Surrogate-model predictions

With ML-r²SCAN+rVV10, we obtain for Pnma CaZrO3(100) on Fm-3m Na2S(110) a work of separation per unit area of 0.84 J/m^2.

With ML-r²SCAN+rVV10, we obtain for P4_2/nmc zirconia(100) with a Cmcm Pd3Te2(010) overlayer (remark: this method failed a lab check: work of separation) a work of separation per unit area of 0.85 J/m^2.

With ML-r²SCAN+rVV10, we obtain for P-6m2 LiPd(10-10) with a P6_3/mmc Ti2GaN(10-11) overlayer a work of separation per unit area of 2.83 J/m^2.

Calculations on Pnnm Ti2Se(010) on Fm-3m Co(110) with ML-r²SCAN+rVV10 yield a work of separation per unit area of 4.05 J/m^2.

Calculations on Cmcm titanium disilicide (010) with a P6_222 tantalum digermanide (0001) overlayer with ML-r²SCAN+rVV10 yield a work of separation per unit area of 3.45 J/m^2.

Calculations on I4/mmm Mn2Au(001) on P21/c Ba3P14(010) with ML-r²SCAN+rVV10 (remark: this method failed a lab check: work of separation) yield a work of separation per unit area of 2.11 J/m^2.

With ML-r²SCAN+rVV10, we obtain for I4/mcm rubidium azide (100) with an I4/mmm NbGa3(101) overlayer (remark: this method failed a lab check: work of separation) a work of separation per unit area of 0.82 J/m^2.

With ML-r²SCAN+rVV10, we obtain for P6_3/mmc SrAgP(0001) with a R-3c gallium oxide (0001) overlayer a work of separation per unit area of 1.64 J/m^2.

Calculations on R-3c aluminum fluoride (01-12) with a P4_132 Nb3Al2C(100) overlayer with ML-r²SCAN+rVV10 (remark: this method failed a lab check: work of separation) yield a work of separation per unit area of 1.07 J/m^2.

With ML-r²SCAN+rVV10, we obtain for P6/mmm ytterbium disilicide (11-21) with an I4/mcm ditantalum boride (001) overlayer a work of separation per unit area of 3.59 J/m^2.

With ML-r²SCAN+rVV10, we obtain for P-6m2 niobium nitride (10-10) with an I4/mmm Gd2BiO2(101) overlayer a work of separation per unit area of 1.41 J/m^2.

With ML-r²SCAN+rVV10, we obtain for P-3m1 ZrTe2(0001) on Pm-3m TbZn(110) a work of separation per unit area of 1.36 J/m^2.

Calculations on Fd-3m LuRh2(111) with a P6_3/mmc thulium(10-10) overlayer with ML-r²SCAN+rVV10 yield a work of separation per unit area of 4 J/m^2.

With ML-r²SCAN+rVV10, we obtain for R3c BiAlO3(11-20) with a Pm-3m ScRh3(110) overlayer (remark: this method failed a lab check: work of separation) a work of separation per unit area of 3.13 J/m^2.

With ML-r²SCAN+rVV10, we obtain for Fdd2 PtF4(010) on R-3c LaAlO3(0001) a work of separation per unit area of 1.16 J/m^2.

Calculations on I4_1/a strontium molybdate (001) with a P2_1/c Pd7Se2(10-1) overlayer with ML-r²SCAN+rVV10 (remark: this method failed a lab check: work of separation) yield a work of separation per unit area of 0.76 J/m^2.